Machine-learning estimates, not calculations

Crystal & Symmetry & Case & Method & Energy released by the reaction Al_Si(-1) + As_O(+1) → Al_Si–As_O(0) [eV] \\
\hline
α-quartz SiO2 & P3221 & 1NN complex of the As_O substitutional defect with Al substituting for Si & ML-predicted HSE06 & 1.74 \\